The numbers that follow are not calculations or measurements: all are machine-learned estimates of what the specified method would give. Some random noise has been added.

For the relaxed film-substrate work of separation of a layer of W(110) on a substrate of MgO(110) (rock salt structure) with an amount of F equivalent to 0.91 ML sandwiched between them (remark: this method failed a lab check: a work of adhesion's change between two substrates), ML-estimated r2SCAN+rVV10 yields about 1.2 J/m2.
The ML-estimated r2SCAN result for the relaxed separation work (lower of the values for leaving the impurity on the film or on the substrate) of an overlayer of Co(0001) on Ga2O3(100) (β-gallia structure) with a sheet density of 1.3e15 S atoms per cm² at the buried interface (remark: not checked against measurements) is about 0.17 J/m2.
Evaluating the work of separation for the interface between Mo(110) and ZrN(110) (rock salt structure) containing 9.0 atoms/nm² of H (remark: this method has passed no lab check, and failed one on pairs that react) with ML-estimated r2SCAN+rVV10 gives 2.9 J/m2.
The ML-estimated r2SCAN prediction for the relaxed film-substrate work of separation of the interface between Ru(0001) and B-type pentoxide-type Ta2O5(100) containing H at a dose of 1.1e15 cm^-2 (remark: not checked against measurements) is 0.0 J/m².
System: the Fe(110)-on-B-ended aluminium diboride-type TiB2(0001) interface carrying 2/3 ML of F (remark: not checked against measurements); functional: ML-estimated r2SCAN; relaxed separation work (lower of the values for leaving the impurity on the film or on the substrate): 1.9 J/m2.
The short answer is that the ML-estimated r2SCAN relaxed interfacial work of separation for an interface holding an amount of C equivalent to 0.38 ML between Au(111) and Co-ended FeSi-type CoSi(111) (remark: not checked against measurements) is about 1.4 J/m2.
We report the ML-estimated r2SCAN+rVV10 relaxed work of separation for the Tl(0001)/MoSi2(001) (molybdenum disilicide structure) junction incorporating C at an areal density of 6.8 nm^-2 (remark: this method has passed no lab check, and failed one on pairs that react) as 1.2 J/m².
With the ML-estimated r2SCAN+rVV10 functional, the relaxed separation work (lower of the values for leaving the impurity on the film or on the substrate) for the Cu(001)/TiN(001) (rock salt structure) boundary decorated with an amount of Cr equivalent to 0.62 ML (remark: this method has passed no lab check, and failed one on pairs that react) works out to about 3.2 J/m².
Note on Rh(111)/Ta-ended TaN(0001) (tungsten carbide structure) with an amount of N equivalent to 0.56 ML between film and substrate (remark: this method has passed no lab check, and failed one on pairs that react): work of separation with ML-estimated r2SCAN+rVV10 is 2.5 J/m2.
For Ag(111) deposited over C at 2.4 atoms per nm² on VN(001) (rock salt structure) (remark: not checked against measurements), ML-estimated r2SCAN gives the separation energy per unit area (after relaxation, impurity kept on the side that minimizes the energy) as 1.0 J/m2.
Going by ML-estimated r2SCAN+rVV10, the work of separation (relaxed separated slabs minus the joined interface, per unit area, with the impurity on its preferred side) for an overlayer of RuAl(110) on W2C(111) (ζ-Fe2N structure) with an amount of C equivalent to 0.62 ML at the buried interface (remark: this method has passed no lab check, and failed one on pairs that react) should be about 3.75 J/m2.
With ML-estimated r2SCAN, the relaxed work of separation for an overlayer of TiN(001) on Mo-ended Mo2B(001) (CuAl2 structure) with 1.2e15 atoms/cm² of Ti at the buried interface (remark: not checked against measurements) is about 2.6 J/m2.
